Calculated results with some random noise added

wurtzite GaN, C at a N site paired with a Li atom at an interstitial site
functional: approximate HSE06
binding energy (Fermi level at mid-gap): 0.8 eV